According to ML-PBE0, calcium magnesium oxide (P3₁21, #152) has an ε_inf of 2.9.